BAs(001) with a MgAu overlayer | ML-r2SCAN | interfacial energy per unit area (γ_int) 0.6 J/m²
cubic TaN(100)/TiO2(112) (I41/amd) Schottky contact | ML-r2SCAN+rVV10 with HSE06 band edges (remark: this method failed a lab check) | n-type SBH 0.2 eV
MgZr4Sc4Ir in I4/m, (110) surface | ML-r2SCAN | work function φ 3.3 eV
β-In0.5Ga1.5O3/β-Ga2O3 on β-Al0.25Ga1.75O3(−201) | an ML model of a dielectric-dependent hybrid with spin–orbit coupling (remark: this method failed a lab check) | barrier height for electrons going from the first layer to the second layer 0.2 eV